Compound	Theory	Remark	Electron barrier [eV]
monolayer h-BN on TiN(100)	ML-r²SCAN+rVV10 with HSE06 band edges	this method failed a lab check	1.30
monolayer MoTe2 on Ag(100)	ML-r²SCAN+rVV10 with HSE06 band edges	this method failed a lab check	0.47
monolayer Bi2Se3 on Os(0001)	ML-r²SCAN+rVV10 with HSE06 band edges	this method failed a lab check	-0.65
single-layer MoSSe (S side down)/titanium nitride (100) interface	ML-r²SCAN+rVV10 with HSE06 band edges	this method failed a lab check	0.14
single-layer palladium disulfide/PtTe interface	ML-r²SCAN+rVV10 with HSE06 band edges	this method failed a lab check	0.83
single-layer indium monoselenide/rhodium(110) interface	ML-r²SCAN+rVV10 with HSE06 band edges	this method failed a lab check	0.70
single-layer molybdenum diselenide/platinum ditelluride interface	ML-r²SCAN+rVV10 with HSE06 band edges	this method failed a lab check	0.62
single-layer hafnium diselenide/tungsten disilicide (110) interface	ML-r²SCAN+rVV10 with HSE06 band edges	this method failed a lab check	0.24
single-layer germanium selenide/ruthenium aluminide (110) interface	ML-r²SCAN+rVV10 with HSE06 band edges	this method failed a lab check	0.87
single-layer tungsten disulfide/vanadium nitride (100) interface	ML-r²SCAN+rVV10 with HSE06 band edges	this method failed a lab check	0.30
monolayer ZrSe2 on TiSe2	ML-r²SCAN+rVV10 with HSE06 band edges	this method failed a lab check	0.54
single-layer bismuth oxybromide/scandium(101̄0) interface	ML-r²SCAN+rVV10 with HSE06 band edges	this method failed a lab check	-0.54
single-layer α-In₂Se₃ (tetrahedral indium down)/cobalt(0001) interface	ML-r²SCAN+rVV10 with HSE06 band edges	this method failed a lab check	0.14
monolayer arsenene on Ru(10-11)	ML-r²SCAN+rVV10 with HSE06 band edges	this method failed a lab check	0.92
monolayer h-BN on Ta(110)	ML-r²SCAN+rVV10 with HSE06 band edges	this method failed a lab check	3.16
monolayer InSe on 1T-TaSe2	ML-r²SCAN+rVV10 with HSE06 band edges	this method failed a lab check	0.84
single-layer gallium(II) sulfide/gallium(010) interface	ML-r²SCAN+rVV10 with HSE06 band edges	this method failed a lab check	0.88
monolayer WSe2 on Pt(111)	ML-r²SCAN+rVV10 with HSE06 band edges	this method failed a lab check	1.17
single-layer titanium trisulfide/titanium disulfide interface	ML-r²SCAN+rVV10 with HSE06 band edges	this method failed a lab check	0.88
monolayer arsenene on ZrSiS	ML-r²SCAN+rVV10 with HSE06 band edges	this method failed a lab check	1.26
single-layer molybdenum disulfide/titanium nitride (110) interface	ML-r²SCAN+rVV10 with HSE06 band edges	this method failed a lab check	0.33
single-layer molybdenum diselenide/tungsten(100) interface	ML-r²SCAN+rVV10 with HSE06 band edges	this method failed a lab check	0.77
monolayer ZrSe2 on Ag(110)	ML-r²SCAN+rVV10 with HSE06 band edges	this method failed a lab check	0.22
single-layer zirconium trisulfide/tantalum nitride (100) interface	ML-r²SCAN+rVV10 with HSE06 band edges	this method failed a lab check	0.06